Approximate values: calculated results with some random noise added.

[approximate HSE06+SOC] The valence band step from Al0.625Ga0.375As to In0.25Ga0.75P for the interface of In0.25Ga0.75P with Al0.625Ga0.375As, pseudomorphic on GaAs(001) is 0.0 eV.
Within approximate r2SCAN with HSE06 band edges, the ΦBn for PtGe2 on β-Ga2O3(001) (remark: this method failed its lab check) comes to 1.06 eV.
The approximate r2SCAN+rVV10 result for the interfacial work of separation of zinc aluminum selenide (100) deposited on antimony trisulfide (100) is about 0.13 J/m2.
Result for the O-O pair (O_i–O_i) in IGZO (InGaZnO4) (P2/m, alloy with ordered site occupancy) (remark: O_i–O_i(-4) may not be converged; at or just beyond a band edge in HSE06), approximate r2SCAN meta-GGA level, (2−/4−) charge transition level above the VBM: about 1.74 eV.
The approximate r2SCAN+rVV10 with HSE06 band edges result for the valence band step from HfSe2 to MoSe2 of a hafnium diselenide/molybdenum diselenide heterobilayer (remark: this method failed a lab check: barrier for holes) is 0.0 eV.
The conduction band step from GaSb to Hg0.0625Cd0.9375Se that approximate HSE06+SOC assigns to the interface of gallium antimonide with Hg0.0625Cd0.9375Se, pseudomorphic on GaSb(110) (remark: this method failed a lab check: barrier for electrons) is -0.43 eV.
Within the approximate HSE06 hybrid DFT approximation, the metastable (4+/3+) charge transition level above the VBM for Ge on Al's site next to N on O's site in alpha-Al2O3 (R-3c) (remark: Ge_Al–N_O(+4) may not be converged) takes the value 0.35 eV.
With the approximate r2SCAN+rVV10 with HSE06 band edges functional, the ΦBp for ruthenium aluminide (110)/1L-PbI2 (remark: the sheet didn't stay whole; this method failed a lab check: a barrier's change between two contacts, against spectra) works out to about 1.93 eV.
